Crystal  Symmetry  Method  Unscreened intraband plasma energy [eV]
PdY$_{4}$Ag  P4/mmm  ML-r²SCAN  3.2
TiAl3Rh4  P213  ML-r²SCAN  3.0
KSr$_{2}$Ga$_{2}$Ge$_{3}$Au  P23  ML-r²SCAN  1.5
SnAg$_{5}$Mn$_{2}$Se$_{7}$S$_{3}$  Cmmm  ML-r²SCAN+rVV10  2.2